Surrogate-model predictions

surrogate r2SCAN+rVV10 run on CrO2 (100)/monoclinic Al2O3 (100) interface (remark: this method failed a lab check: work of separation) finished: work of separation = 0.8 J m-2